Estimates from a network trained on simulations for real and hypothetical materials (not calculations).

Calculations on GaISe (010) [Pca2₁] with ML-r2SCAN yield an ionization energy of 6.44 eV.
With ML-PBEsol+U, we obtain for GeHfO₈TiZr [P-1] an ion-clamped dielectric constant of 5.42.